Estimated by a model fitted to DFT

Zr (0001) (P6$_3$/mmc) on top of Cu$_2$ZnSnSe$_4$ (100) (I$\bar{4}$) / ML-r2SCAN+rVV10 (remark: this method failed a lab check: work of separation) / W$_{sep}$ 3 J m-2
P63/mmc Ti2AlN(0001) on Pnna BiNbO4(010) / ML-r2SCAN+rVV10 (remark: this method failed a lab check: work of separation) / W$_{sep}$ 3.5 J m-2
LaMg$_2$ (100) (Fd$\bar{3}$m) on top of TiRe (100) (Pm$\bar{3}$m) / ML-r2SCAN+rVV10 / W$_{sep}$ 3.6 J m-2
PbTiO$_3$ (100) (P4mm) on top of MoS$_2$ (0001) (P6$_3$/mmc) / ML-r2SCAN+rVV10 / W$_{sep}$ 0.6 J m-2
Hf$_3$Si$_2$ (100) (P4/mbm) on top of RbBr (110) (Fm$\bar{3}$m) / ML-r2SCAN+rVV10 (remark: this method failed a lab check: work of separation) / W$_{sep}$ 0.9 J m-2
Ta$_2$C (0001) (P$\bar{3}$m1) on top of PtSn$_2$ (111) (Fm$\bar{3}$m) / ML-r2SCAN+rVV10 / W$_{sep}$ 2.7 J m-2
Ni$_2$In$_3$ (01$\bar{1}$1) (P$\bar{3}$m1) on top of MoB (001) (I4$_1$/amd) / ML-r2SCAN+rVV10 / W$_{sep}$ 2.7 J m-2
FeSe$_2$ (001) (Pnnm) on top of MgPdF$_6$ (0001) (R$\bar{3}$) / ML-r2SCAN+rVV10 / W$_{sep}$ 1.5 J m-2
RbAlF$_4$ (001) (P4/mbm) on top of CaPtO$_3$ (110) (Cmcm) / ML-r2SCAN+rVV10 / W$_{sep}$ 0.2 J m-2
P63mc GaN(11-20) on Pbca HfO2(011) / ML-r2SCAN+rVV10 / W$_{sep}$ 1.5 J m-2
RuO$_2$ (101)/Cu$_3$Au (111) interface / ML-r2SCAN+rVV10 (remark: this method has passed no lab check, and failed one on pairs that react) / W$_{sep}$ 1.9 J m-2
P21/c Co2Al9(011) on P63/mmc MoTe2(0001) / ML-r2SCAN+rVV10 (remark: this method failed a lab check: work of separation) / W$_{sep}$ 0.8 J m-2
Bi (01$\bar{1}$5) (R$\bar{3}$m) on top of Cu (111) (Fm$\bar{3}$m) / ML-r2SCAN+rVV10 / W$_{sep}$ 1.5 J m-2
CaO (110)/Ga (010) interface / ML-r2SCAN+rVV10 (remark: this method failed a lab check: a work of adhesion's change between two substrates) / W$_{sep}$ 1.5 J m-2
Co$_2$FeAl (111) (Fm$\bar{3}$m) on top of ScSi (111) (Cmcm) / ML-r2SCAN+rVV10 / W$_{sep}$ 3.5 J m-2
Y$_2$BiO$_2$ (103) (I4/mmm) on top of WC (10$\bar{1}$0) (P$\bar{6}$m2) / ML-r2SCAN+rVV10 / W$_{sep}$ 1.5 J m-2
P4/mmm TiAl(001) on Fm-3m ErSb(100) / ML-r2SCAN+rVV10 / W$_{sep}$ 2.6 J m-2
LuIr$_2$ (100) (Fd$\bar{3}$m) on top of W (100) (Pm$\bar{3}$n) / ML-r2SCAN+rVV10 / W$_{sep}$ 5.9 J m-2
ScSi (001) (Cmcm) on top of SrAg$_5$ (11$\bar{2}$1) (P6/mmm) / ML-r2SCAN+rVV10 / W$_{sep}$ 1.8 J m-2
P42/mnm Ti2N(111) on Fm-3m Au(111) / ML-r2SCAN+rVV10 / W$_{sep}$ 3.5 J m-2
WN (0001) (P$\bar{6}$m2) on top of CdSe (110) (F$\bar{4}$3m) / ML-r2SCAN+rVV10 (remark: this method failed a lab check: work of separation) / W$_{sep}$ 2.1 J m-2
C2/m Nb2Se(001) on Cmcm TiSi2(010) / ML-r2SCAN+rVV10 / W$_{sep}$ 2.4 J m-2
Nb$_4$AlC$_3$ (0001) (P6$_3$/mmc) on top of MnPd (101) (P4/mmm) / ML-r2SCAN+rVV10 / W$_{sep}$ 3.8 J m-2
R-3m Bi2Te3(0001) on R-3m LaCuO2(01-12) / ML-r2SCAN+rVV10 / W$_{sep}$ 0.4 J m-2
InP (110) (F$\bar{4}$3m) on top of MgO$_2$H$_2$ (0001) (P$\bar{3}$m1) / ML-r2SCAN+rVV10 / W$_{sep}$ 0.3 J m-2
YOF (0001)/CuPd (110) interface / ML-r2SCAN+rVV10 (remark: this method failed a lab check: a work of adhesion's change between two substrates) / W$_{sep}$ 0.5 J m-2
TiAlN$_2$ (110) (P4/mmm) [rock salt (100)] on top of Ag (111) (Fm$\bar{3}$m) / ML-r2SCAN+rVV10 / W$_{sep}$ 1.3 J m-2
TaNi$_2$ (110) (I4/mmm) on top of PbI$_2$ (0001) (P6$_3$mc) [4H polytype] / ML-r2SCAN+rVV10 (remark: this method failed a lab check: work of separation) / W$_{sep}$ 0.7 J m-2
Cs (110) (Im$\bar{3}$m) on top of Mg (10$\bar{1}$1) (P6$_3$/mmc) / ML-r2SCAN+rVV10 / W$_{sep}$ 0.5 J m-2
R-3m KPrTe2(10-14) on Fm-3m NaF(100) / ML-r2SCAN+rVV10 / W$_{sep}$ 0.3 J m-2
CrB$_4$ (100) (Pnnm) on top of AgGaSe$_2$ (110) (I$\bar{4}$2d) / ML-r2SCAN+rVV10 (remark: this method failed a lab check: work of separation) / W$_{sep}$ 2.6 J m-2
Cmcm Pd3S(110) on Cc Ga2Se3(010) / ML-r2SCAN+rVV10 (remark: this method failed a lab check: work of separation) / W$_{sep}$ 1.5 J m-2